* AlNiO2 [I-42d]: ML-r2SCANh static εr 9.0
* MnK2O2 [Ibam]: ML-HSE06 predicted energy gap 2.75 eV
* Cr10Ni3O18 [P6322]: ML-r2SCAN+U and HSE06 static εr 10.5
* SnGe2O6 [C2/c]: ML-r2SCAN shear elastic modulus 46.6 GPa
* PtKRbS2 [Imm2]: ML-HSEsol (remark: without LO-TO splitting) maximum zone-center phonon frequency (no LO-TO splitting) 348 cm⁻¹
* Sc4N2S3 [P42/n]: ML-r2SCAN me* 1.18 m0
* C7H7MgNO6 [C2/c]: ML-r2SCAN+U shear elastic modulus 15.5 GPa
* Ti2BrCl3 [P42/m]: ML-r2SCAN+U+rVV10 valence-band hole effective mass 12.0 m0
* Pm2Ni2PoO6 [C2/m]: ML-r2SCAN me* 0.89 m0
* SmIn3B4O12 [R32]: ML-r2SCAN+U and HSE06 static εr 12.0
* ZrCo2 on GaP(001): ML-r2SCAN interfacial energy γ 0.18 J/m²
* AlAgGeTe4(213) slab [I-4]: an ML model of the study of adsorption in HSE06 (starting from r2SCAN's structures) OH adsorption energy (HSE06) -0.13 eV
* Fd-3m HfMo2(111) on Fd-3m LiGa(111): ML-r2SCAN+rVV10 (remark: this method failed a lab check) ideal work of separation (W_sep) 3.18 J/m²
* Au4Pr3Ge4(121) slab [Immm]: ML-RPBE RPBE Ead(OH) -0.91 eV
* CaZnNF [Pnna], temperature: 300 K: ML-r2SCAN κL (isotopically pure) 3.6 W/m-K
* BaY2Te4 [Pnma]: ML-r2SCAN+rVV10 bulk modulus K 43.5 GPa
* In3HgRhLa [Pmma]: ML-r2SCAN bulk modulus K 77 GPa
* Au2Mo3InN6 [Cmmm]: ML-r2SCAN predicted energy gap 0.00 eV
* TiBi6F22 [P-1]: ML-HSE06 predicted energy gap 5.19 eV
* Si3AlC2(0001) slab [P63/mmc]: ML-RPBE RPBE-calculated hydrogen adsorption energy ΔE_H* -0.62 eV
* amorphous Si0.47Al0.37B0.16Ox: ML-r2SCAN+rVV10 (remark: a learned potential made the glass) formation energy per atom (E_form) -2.95 eV atom⁻¹
* Se4Te5 [P-3m1]: ML-r2SCAN+rVV10 predicted energy gap 0.00 eV
* MnSbSe2I [Pnma]: ML-r2SCAN+rVV10 me* 0.47 m0
* a-SiO2/a-HfO2 (oxide layer: 75% Ba + 25% Ta): ML-r2SCAN (remark: a learned potential made the glass; this method failed a lab check; the HfO2 is largely crystalline) Vt shift -1.123 V